Values estimated by a neural network for known or invented materials (not calculations)

Calculations on In$_2$Pt$_2$O$_7$ (C2, No. 5) with ML-r2SCAN yield an electron effective mass of 1.1 electron masses.

Calculations on C4H12BrAs (No. 26) with ML-r2SCAN+rVV10 yield an electron effective mass of 1.3 electron masses.

With ML-r2SCAN+U, we obtain for NiCa$_2$Ti$_3$(PO$_4$)$_6$ (P1, No. 1) an electron effective mass of 30 electron masses.

With ML-r2SCAN, we obtain for AcGeSbO6 (P-31c) an electron effective mass of 0.4 electron masses.

Calculations on AgAuHgS$_3$ (Cmcm, No. 63) with ML-r2SCAN+rVV10 yield an electron effective mass of 0.4 electron masses.

With ML-r2SCAN+U, we obtain for CaMn(BO$_3$)$_2$ (R$\bar{3}$, No. 148) an electron effective mass of 7 electron masses.

Calculations on CrCa$_3$O$_{10}$·H$_2$O (Pnma, No. 62) with ML-r2SCAN yield an electron effective mass of 15 electron masses.

Calculations on Gd(SeS3)F (Pnma) with ML-r2SCAN yield an electron effective mass of 1.2 electron masses.

Calculations on ZnTe2O5 (Pbcn) with ML-r2SCAN yield an electron effective mass of 1.0 electron masses.

Calculations on Co$_2$Ti$_2$O$_7$ (C2/m, No. 12) with ML-r2SCAN+U yield an electron effective mass of 3 electron masses.

Calculations on Ba2Na3LiCr2S8 (I222) with ML-r2SCAN yield an electron effective mass of 5 electron masses.

Calculations on C$_{13}$H$_{23}$N$_3$O$_3$ (P1, No. 1) with ML-r2SCAN+rVV10 yield an electron effective mass of 7 electron masses.

With ML-r2SCAN, we obtain for Ba6Mg2Nb6CdSn3O27 (R3m) an electron effective mass of 1.7 electron masses.

Calculations on Li$_2$WS$_2$O$_2$ (I4$_1$/amd, No. 141) with ML-r2SCAN yield an electron effective mass of 1.0 electron masses.

Calculations on C4H12F6O4Ge2 (C2/c) with ML-r2SCAN+rVV10 yield an electron effective mass of 1.2 electron masses.

Calculations on Li$_3$NbV$_4$O$_{13}$ (Cmmm, No. 65) with ML-r2SCAN+U yield an electron effective mass of 4 electron masses.

Calculations on C$_{30}$H$_{26}$CaN$_4$O$_4$S$_2$ (P$\bar{1}$, No. 2) with ML-r2SCAN+rVV10 yield an electron effective mass of 8 electron masses.

With ML-r2SCAN+rVV10, we obtain for C$_{14}$H$_{10}$F$_3$NO (P$\bar{1}$, No. 2) an electron effective mass of 7 electron masses.

With ML-r2SCAN+rVV10, we obtain for Zr$_2$Sn$_2$Se$_3$S$_3$ (Pnma, No. 62) an electron effective mass of 0.9 electron masses.

Calculations on MgAl$_2$Se$_4$ (I$\bar{4}$, No. 82) with ML-r2SCAN+rVV10 yield an electron effective mass of 0.3 electron masses.

With ML-r2SCAN+U+rVV10, we obtain for VFeRuSeCl$_{13}$ (P$\bar{1}$, No. 2) an electron effective mass of 15 electron masses.

With ML-r2SCAN+rVV10, we obtain for Se$_6$H$_{12}$CaO$_{14}$P$_2$ (P$\bar{1}$, No. 2) an electron effective mass of 2.6 electron masses.

With ML-r2SCAN+rVV10, we obtain for RbUH$_2$Cl$_8$ (I$\bar{4}$m2, No. 119) an electron effective mass of 22 electron masses.

Calculations on AcCTaO$_6$ (C2, No. 5) with ML-r2SCAN yield an electron effective mass of 2.5 electron masses.